ML estimates for known or invented materials (not calculations)

Co3O4 (Fd-3m), (100) surface by ML-r²SCAN → H adsorption energy (r2SCAN) -1.47 eV